Approximate values from a learned model (not simulated directly).

With ML-r2SCAN, we obtain for tetragonal Ca4AlAg3 (space group P-42_1m) a plasma frequency of 3.92 eV.